ML-r2SCAN+rVV10 gives Rb(H2S)(SH) in P-1 a κL (avg., isotopically pure, 300 K, r2SCAN-BTE) of 0.7 W/m·K.

ML-r2SCANh predicts that Mg2Ge2Sb3P in C2 has an εs of 13.

an ML model of a dielectric-dependent hybrid with spin–orbit coupling gives β-(InxGa1−x)2O3 (x = 0.125)/β-(AlxGa1−x)2O3 (x = 0.375) grown on β-AlIn0.25Ga0.75O3(010) (remark: this method failed a lab check) a barrier height for holes going from β-In0.25Ga1.75O3 to β-Al0.75Ga1.25O3 of 0.0 eV.

ML-r2SCAN meta-GGA gives the a-SiO2/a-HfO2 interface with Mg–Y oxide interlayer (cation ratio 75:25) (remark: a learned potential made the glass; this method failed a lab check; the HfO2 is largely crystalline) a threshold voltage shift of -0.37 V.

ML-r2SCAN meta-GGA gives amorphous SiAlMgTiOxNy (Si:Al:Mg:Ti = 34:32:25:9, O:N = 92:8) (remark: a learned potential made the glass) a predicted gap with tail states of 2.9 eV.

ML-r2SCAN meta-GGA gives amorphous SiO2/HfO2 with an oxide layer of 75% V and 25% La (remark: a learned potential made the glass; this method failed a lab check; the HfO2 is largely crystalline) a threshold voltage shift of -0.32 V.

ML-r2SCAN+rVV10 predicts that Ba3InAs3 in Cmce has a shear modulus of 18 GPa.

an ML model of a dielectric-dependent hybrid with spin–orbit coupling predicts that β-In0.25Ga1.75O3/β-Al1.25In0.25Ga0.5O3 on β-AlGaO3(010) (remark: this method failed a lab check) has a barrier height for holes going from β-In0.25Ga1.75O3 to β-Al1.25In0.25Ga0.5O3 of 0.1 eV.